Rough figures, taken from calculations and perturbed at random

monoclinic HfO2, interstitial Cu beside Ba substituting for Hf by approximate HSE06 -> ε(+2/+1) above the valence band maximum 0.57 eV